Machine-learning estimates for real and hypothetical materials

At the ML-r2SCAN with HSE06 band edges level, a P atom occupying a Si lattice site (P_{Si}) in silicon(IV) sulfide (SiS2) [P21/c, no. 14] (in the growth regime where the defect forms most readily) (remark: further charges may be stable) shows a defect formation energy with E_F halfway between the VBM and CBM of 0.68 eV.
At the ML-r2SCAN+rVV10 level, Cu2SnTaTe5 [P-1, no. 2] shows an unscreened plasma frequency of 1.80 eV.
At the ML-r2SCAN with HSE06's shift level, amorphous Sb44Ga16Se40 (remark: a learned potential made the glass; this method failed a lab check) shows a predicted E_Tauc of 0.61 eV.
At the ML-HSE06+SOC level, In0.625Al0.375As/MgS0.1875Se0.8125 on InP(001) (remark: this method failed a lab check) shows a CBO (MgS0.1875Se0.8125 relative to In0.625Al0.375As) of 0.63 eV.
According to ML-r2SCAN meta-GGA, a-SiO2/a-HfO2 (oxide layer: 75% Pm + 25% Ba) (remark: a learned potential made the glass; this method failed a lab check; the HfO2 is largely crystalline) has a threshold voltage shift of -0.825 V.
At the ML-r2SCAN+rVV10 with HSE06 band edges level, a F atom occupying a S lattice site (F_{S}) in Nb2S9 [P-1, no. 2] (remark: further charges may be stable) shows a (0/−) charge transition level above the VBM of 0.60 eV.
According to ML-r2SCAN+rVV10, W(110) on PdCoO2(01−12) (delafossite structure) (remark: this method failed a lab check) has a W_sep of 3.54 J m⁻².
According to ML-r2SCAN+U+rVV10, Na3Tl3Mo4I9Cl9 [Amm2] (remark: without LO-TO splitting) has a highest optical phonon frequency at Γ of 336 cm-1.
At the ML-r2SCAN+rVV10 level, a Re(0001)/SrF2(111) (fluorite type) stack (remark: this method failed a lab check) shows a W_sep of 0.55 J m⁻².
According to ML-r2SCAN+rVV10, a Cd(0001)/SrMoO3(110) (cubic perovskite type) stack (remark: this method failed a lab check) has a W_sep of 0.85 J m⁻².
At the ML-r2SCAN+rVV10 level, HgMn7O14SeSn7 [P63mc, no. 186] (300 K) shows a κ_L (isotopically pure) of 2.03 W/(m K).
At the ML-r2SCAN meta-GGA level, the (010) surface of Ba3Ti3O8 [Cmcm] shows a surface formation energy of 0.70 J m⁻².
At the ML-r2SCAN with hybrid band edges level, amorphous Al0.9Zr0.1O1.33N0.15 on GaN (remark: a learned potential made the glass; this method failed a lab check) shows a conduction band offset (Al0.9Zr0.1O1.33N0.15 relative to GaN) of 2.33 eV.
At the ML model of a dielectric-dependent hybrid+SOC level, an YInO3/La0.5Y0.5Al0.25Lu0.75O3 heterostructure grown on BaHf0.25Ti0.75O3(001) (remark: this method failed a lab check) shows a CBO (La0.5Y0.5Al0.25Lu0.75O3 relative to YInO3) of 1.98 eV.
At the ML-r2SCAN with hybrid band edges level, a 4H-SiC channel with a Sc0.7Ta0.3O1.8 dielectric (remark: a learned potential made the glass; this method failed a lab check) shows a conduction band offset (Sc0.7Ta0.3O1.8 relative to 4H-SiC) of 0.48 eV.
According to ML-HSE06 hybrid DFT, a vacant Te site (Vac_{Te}) in B1 magnesium telluride (remark: further charges may be stable) has a (+/0) charge transition level above the VBM of 1.27 eV.
According to ML-r2SCAN with HSE06's shift, amorphous Al18As35Se40Te7 (remark: a learned potential made the glass; this method failed a lab check) has a predicted E_Tauc of 1.42 eV.
At the ML-DFT (PBEsol) level, the (310) surface of ThB2C2 [P4/mbm] shows an electron work function of 2.86 eV.
At the ML-r2SCAN meta-GGA level, Se in Ru at 450 K shows a free energy of grain boundary segregation of -1.26 eV.
According to ML-r2SCAN meta-GGA, Al8Sn8IrRh7 [I4/m] has a shear elastic modulus of 48.5 GPa.
At the ML-r2SCAN with HSE06 band edges level, a film of NbS on InGaP2(110) (remark: this method failed a lab check) shows an n-type Schottky barrier height of 0.83 eV.
At the ML-r2SCAN meta-GGA level, BrClInLiO8 [P1, no. 1] shows a static dielectric constant ε_0 of 7.3.
At the ML-HSE06 hybrid DFT level, BeCd2O3 [P21, no. 4] shows a high-frequency dielectric constant ε_∞ of 4.10.
According to ML-r2SCAN meta-GGA, B10C2Nb7 [R-3m, no. 166] has a bulk elastic modulus of 299 GPa.
According to ML-r2SCAN meta-GGA, GaSiAsSe [R3m] has an isotropic average of the lattice thermal conductivity tensor at room temperature without isotopic disorder (phonon Boltzmann equation, r2SCAN meta-GGA) of 29.0 W/(m K).
According to ML-r2SCAN meta-GGA, CoKO4Pd [Imma, no. 74] (remark: without LO-TO splitting) has a highest optical phonon frequency at Γ of 646 cm-1.
According to ML-HSE06 hybrid DFT, Y on Ca's site in Ca2Ge7O16 [P-4b2] (remark: further charges may be stable) has a (+/0) charge transition level above the VBM of 5.04 eV.
According to ML-r2SCAN meta-GGA, CCoMgZr2 [P4/mmm, no. 123] has an unscreened plasma frequency of 2.88 eV.
At the ML-r2SCAN+rVV10 level, ZrNCl monolayer supported on MoSi2(110) shows an unrelaxed separation energy per unit area of 0.40 J m⁻².
According to ML-r2SCAN+rVV10 with HSE06 band edges, V(110) on LaPO4(001) (monazite structure) has an n-type Schottky barrier height of 2.57 eV.
According to ML-r2SCAN meta-GGA, In3Pa3Pt4Zn6 [Pm, no. 6] has a formation energy of -0.59 eV atom⁻¹.
According to ML-r2SCAN with HSE06 band edges, La on Ca's site in BaLa2CaO5 [I4/mcm] (in the growth that favours it most) (remark: further charges may be stable) has a defect formation energy with E_F halfway between the VBM and CBM of -1.30 eV.